Machine-learning estimates, not calculations

* ZnTe (F-43m, no. 216), Bi_{i} diffusion, zinc-blende, -1 charge state: ML-r²SCAN migration barrier 1.01 eV
* zinc-blende GaAs, (Ta_{Ga} + Cl_{i}) complex: surrogate HSE pairing energy (energy released on pairing) for neutral defects 1.09 eV